Machine-learning estimates, not calculations

ML-predicted HSE06 predicts that the Li_Al–H_i pair in α-aluminum(III) oxide [R-3c] (remark: shallow levels aren't counted) has a transition level above valence band (0/-1) of 1.15 eV.